ML-HSE06 + SOC gives the interface of CdS with In0.4375Ga0.5625As on a (001) InP substrate (remark: this method failed a lab check) a VBM of CdS relative to In0.4375Ga0.5625As of -1.38 eV.
ML-HSE06 + SOC predicts that the interface of GaAs0.4375Sb0.5625 with Al0.875Ga0.125As0.375Sb0.625 on a (001) InP substrate (remark: this method failed a lab check) has a VBM of GaAs0.4375Sb0.5625 relative to Al0.875Ga0.125As0.375Sb0.625 of 0.31 eV.